Surrogate-model predictions for real and hypothetical materials (not first-principles results).

Compound, Symmetry, Case, Method, Energy required to interchange two atoms on nearby lattice sites [eV]
Li₈Be₃₂As₃N₂₁, "R3̄m, no. 166", "N–Be exchange defect, charge: 0", ML-r2SCAN meta-GGA, 6.49
Bi₄As₃N, "P4̄3m, no. 215", "As–Bi exchange defect, charge: 0", ML-r2SCAN meta-GGA, 0.45